Surrogate-model predictions

{"formula": "monoclinic HfO2", "case": "O_i defect and Mo on the Hf sublattice on neighbouring sites", "xc": "ML-estimated HSE06", "remark": "shallow levels aren't counted", "transition level above valence band (-2/-3) [eV]": 4.75}